We used a machine-learned model to estimate what the named method would give for every value below; these are not calculations or measurements. Some random noise has been added.

The short answer is that the estimated r2SCAN relaxed work of separation (cost per unit area of detaching the film, with the impurity on the more favourable face) for Sb(0001)/Ta2C(01-11) with 3.3e14 atoms/cm² of F between film and substrate (remark: not checked against measurements) is 0.5 J/m2.
The table lists the estimated r2SCAN+rVV10 work of separation for the Os(0001)-on-NiGe(111) interface carrying Cl at 0.65 monolayer coverage (remark: this method has passed no lab check, and failed one on pairs that react) as about 0.9 J/m2.
Using estimated r2SCAN, we find that the work of separation after relaxation for the Ag(001)/PdCoO2(01-12) interface after the addition of F impurities at 8.1e14 cm⁻² (remark: not checked against measurements) is 1.1 J/m2.
With exchange and correlation described by estimated r2SCAN, the relaxed work of separation for Sb(0001) in contact with RuB2(110) across an interface containing Al at 5.3 atoms per nm² (remark: not checked against measurements) is about 0.8 J/m2.
For an interface holding 4.9 atoms/nm² of S between In(101) and TaN-terminated Ta2N(-12-11) (remark: this method has passed no lab check, and failed one on pairs that react), we find the estimated r2SCAN+rVV10 separation energy per unit area (after relaxation, impurity kept on the side that minimizes the energy) to be 0.5 J/m2.
Modelling the Sn(100)/W-terminated WC(0001) interface after the addition of a sheet density of 5.7e14 Cl atoms per cm² (remark: not checked against measurements) with estimated r2SCAN, one finds that the relaxed film-substrate work of separation is about 0.4 J/m2.
Question: For a layer of Au(111) on a substrate of C49-structured TiSi2(010) with S at an areal density of 8.0 nm^-2 sandwiched between them (remark: this method has passed no lab check, and failed one on pairs that react), what is the separation energy per unit area (after relaxation, impurity kept on the side that minimizes the energy) in estimated r2SCAN+rVV10? Answer: 0.4 J/m2.
For the Tl(0001)/MoSi2(101) junction incorporating 8.5e14 atoms/cm² of H (remark: not checked against measurements), estimated r2SCAN gives the work of separation after relaxation as 0.6 J/m2.
When Ca(111) on Al-terminated V2AlC(0001) with 8.6 H atoms per square nanometre trapped beneath the film (remark: not checked against measurements) is treated with estimated r2SCAN, the relaxed film-substrate work of separation is 1.3 J/m2.
